ML-r2SCAN+rVV10 gives Lu₈AsSe₃S₄ [R-3m] a bulk modulus of elasticity of 96 GPa.

ML-r2SCAN predicts that ScPtAlSi [C2/m] has a minimum unscreened plasma energy over polarizations of 2.96 eV.